1. LiRhO2 in R-3m: ML-DFT (r2SCAN) (remark: without LO-TO splitting) top zone-centre optical mode 546 cm-1
2. orthorhombic BaWS3F2 in Pmn2_1, #31: ML-hybrid DFT (HSE06) (remark: without LO-TO splitting) top zone-centre optical mode 614 cm-1
3. cubic NbPt2 in Fd-3m, #227: ML-DFT (r2SCAN) (remark: without LO-TO splitting) top zone-centre optical mode 228 cm-1
4. YCr3B24Ru6 in C2/m: ML-DFT (r2SCAN) (remark: without LO-TO splitting) top zone-centre optical mode 995 cm-1
5. monoclinic As2TeS2 in Cc, #9: ML-r2SCAN+rVV10 (remark: without LO-TO splitting) top zone-centre optical mode 358 cm-1
6. monoclinic tristrontium tellurate in P2_1/c, #14: ML-DFT (r2SCAN) (remark: without LO-TO splitting) top zone-centre optical mode 714 cm-1
7. IrCSbO6 in C2: ML-DFT (r2SCAN) (remark: without LO-TO splitting) top zone-centre optical mode 1406 cm-1
8. orthorhombic BaZn2O3 in Immm, #71: ML-DFT (r2SCAN) (remark: without LO-TO splitting) top zone-centre optical mode 541 cm-1
9. rhombohedral Ba7Nb(LaO3)6 in R-3, #148: ML-DFT (r2SCAN) (remark: without LO-TO splitting) top zone-centre optical mode 594 cm-1
10. monoclinic Th(AsO4)Br in C2/m, #12: ML-DFT (r2SCAN) (remark: without LO-TO splitting) top zone-centre optical mode 941 cm-1
11. triclinic Li5Cr3Ti3PdO12 in P-1, #2: ML-r2SCAN+U (remark: without LO-TO splitting) top zone-centre optical mode 686 cm-1
12. CsBa(SO4)F in C2/m: ML-DFT (r2SCAN) (remark: without LO-TO splitting) top zone-centre optical mode 1129 cm-1